Sn4Au11 (Pnnm), Sn and Au on each other's sites, charge: 0 by ML-r²SCAN => energy required to interchange two atoms on nearby lattice sites 0.49 eV
CuInN$_{2}$Ni$_{6}$ (P4/mmm), pair of Ni_N and N_Ni antisite defects, charge: 0 by ML-r²SCAN => energy required to interchange two atoms on nearby lattice sites 3.02 eV
Ba$_{3}$O$_{6}$RhSc (R$\bar{3}$c), pair of Rh_Sc and Sc_Rh antisite defects, charge: 0 by ML-r²SCAN => energy required to interchange two atoms on nearby lattice sites 1.93 eV
K3In2As3 (Cmce), In and K on each other's sites, charge: 0 by ML-r2SCAN+rVV10 => energy required to interchange two atoms on nearby lattice sites 1.78 eV
zinc-blende MgS, pair of Mg_S and S_Mg antisite defects, charge: 0 by ML-r2SCAN+rVV10 => energy required to interchange two atoms on nearby lattice sites 9.21 eV
Ca$_{7}$CuO$_{12}$Ti$_{2}$ (C2), pair of Ca_Cu and Cu_Ca antisite defects, charge: 0 by ML-r²SCAN => energy required to interchange two atoms on nearby lattice sites 0.27 eV
AuIn$_{3}$ (Pm$\bar{3}$m), pair of Au_In and In_Au antisite defects, charge: 0 by ML-r²SCAN => energy required to interchange two atoms on nearby lattice sites 0.44 eV
La2MgCu11 (P6/mmm), La and Cu on each other's sites, charge: 0 by ML-r²SCAN => energy required to interchange two atoms on nearby lattice sites 2.54 eV
BaCd$_{7}$Te$_{8}$ (F$\bar{4}$3m), pair of Cd_Ba and Ba_Cd antisite defects, charge: 0 by ML-r2SCAN+rVV10 => energy required to interchange two atoms on nearby lattice sites 0.75 eV
ordered Cs$_{0.75}$Rb$_{0.25}$Ag$_{2}$Se$_{2}$ (Pmc2$_{1}$), pair of Rb_Se and Se_Rb antisite defects, charge: 0 by ML-r²SCAN => energy required to interchange two atoms on nearby lattice sites 1.83 eV
CAl7N8 (Cm), Al and C on each other's sites, charge: 0 by ML-r²SCAN => energy required to interchange two atoms on nearby lattice sites 0.02 eV
C$_{10}$Rb$_{2}$Te$_{3}$ (P2/m), pair of C_Te and Te_C antisite defects, charge: 0 by ML-r²SCAN => energy required to interchange two atoms on nearby lattice sites 4.36 eV
Au$_{3}$Ge (Pm$\bar{3}$m), pair of Ge_Au and Au_Ge antisite defects, charge: 0 by ML-r²SCAN => energy required to interchange two atoms on nearby lattice sites 0.38 eV
N$_{5}$Ti$_{3}$Y (P$\bar{1}$), pair of Ti_Y and Y_Ti antisite defects, charge: 0 by ML-r²SCAN => energy required to interchange two atoms on nearby lattice sites 0.92 eV
Co$_{2}$LaSb$_{2}$ (P4/nmm), pair of Co_Sb and Sb_Co antisite defects, charge: 0 by ML-r²SCAN => energy required to interchange two atoms on nearby lattice sites 2.63 eV
CaO$_{8}$PbV$_{2}$ (C2/m), Pb–V exchange defect, charge: 0 by ML-r²SCAN => energy required to interchange two atoms on nearby lattice sites 2.84 eV
GaNiSi$_{2}$ (P2$_{1}$/m), pair of Ni_Ga and Ga_Ni antisite defects, charge: 0 by ML-r²SCAN => energy required to interchange two atoms on nearby lattice sites 1.40 eV
CSe$_{5}$ (Cmcm), pair of Se_C and C_Se antisite defects, charge: 0 by ML-r2SCAN+rVV10 => energy required to interchange two atoms on nearby lattice sites 2.22 eV
GaNbPt (I4/mmm), pair of Pt_Ga and Ga_Pt antisite defects, charge: 0 by ML-r²SCAN => energy required to interchange two atoms on nearby lattice sites 1.38 eV
Au$_{2}$Si$_{2}$Sr (I4/mmm), pair of Au_Si and Si_Au antisite defects, charge: 0 by ML-r²SCAN => energy required to interchange two atoms on nearby lattice sites 0.67 eV
GaMg$_{2}$Zr (Fm$\bar{3}$m), pair of Mg_Zr and Zr_Mg antisite defects, charge: 0 by ML-r²SCAN => energy required to interchange two atoms on nearby lattice sites 0.40 eV
Hf3GeN4 (R-3m), Ge and Hf on each other's sites, charge: 0 by ML-r²SCAN => energy required to interchange two atoms on nearby lattice sites 2.35 eV
Al$_{8}$CaSr$_{4}$ (I4/mmm), pair of Al_Sr and Sr_Al antisite defects, charge: 0 by ML-r²SCAN => energy required to interchange two atoms on nearby lattice sites 2.12 eV
Mg$_{2}$Se$_{8}$Ti$_{3}$ (P2$_{1}$3), pair of Ti_Se and Se_Ti antisite defects, charge: 0 by ML-r2SCAN+rVV10 => energy required to interchange two atoms on nearby lattice sites 4.98 eV
ordered Ba$_{2.5}$Sr$_{0.5}$MgSi$_{2}$O$_{8}$ (C2), pair of Ba_Si and Si_Ba antisite defects, charge: 0 by ML-r²SCAN => energy required to interchange two atoms on nearby lattice sites 6.76 eV
B$_{11}$O$_{24}$Y$_{5}$ (C2), pair of B_Y and Y_B antisite defects, charge: 0 by ML-r²SCAN => energy required to interchange two atoms on nearby lattice sites 4.59 eV
B$_{6}$Co$_{2}$Th (Immm), pair of B_Co and Co_B antisite defects, charge: 0 by ML-r²SCAN => energy required to interchange two atoms on nearby lattice sites 3.65 eV
KMn3AlO8 (Cm), Mn and K on each other's sites, charge: 0 by ML-r2SCAN+U => energy required to interchange two atoms on nearby lattice sites 5.38 eV
LiW2O6 (Immm), Li and W on each other's sites, charge: 0 by ML-r²SCAN => energy required to interchange two atoms on nearby lattice sites 2.82 eV
FePb$_{2}$Sb (P2$_{1}$/m), pair of Pb_Fe and Fe_Pb antisite defects, charge: 0 by ML-r²SCAN => energy required to interchange two atoms on nearby lattice sites 1.55 eV
Sr3Ca5Mn8O24 (Pm), O and Mn on each other's sites, charge: 0 by ML-r²SCAN => energy required to interchange two atoms on nearby lattice sites 7.17 eV
GeMo$_{3}$ (Pm$\bar{3}$n), pair of Ge_Mo and Mo_Ge antisite defects, charge: 0 by ML-r²SCAN => energy required to interchange two atoms on nearby lattice sites 2.96 eV